Estimated by a model fitted to DFT

According to ML-estimated r2SCAN+rVV10, BaAg2(011) with a monoclinic molybdenum dioxide (100) overlayer has a separation work of 1.26 J m-2.

At the ML-estimated r2SCAN+rVV10 level, calcium cyanamide (01-12) with a BaNb4O6(001) overlayer (remark: this method failed a lab check: work of separation) shows a separation work of 0.87 J m-2.

According to ML-estimated r2SCAN+rVV10, lithium phosphide (10-10) with a PdCoO2(0001) overlayer (remark: this method failed a lab check: work of separation) has a separation work of 2.26 J m-2.

At the ML-estimated r2SCAN+rVV10 level, zirconium dihydride (101) with a tungsten diphosphide (021) overlayer shows a separation work of 2.44 J m-2.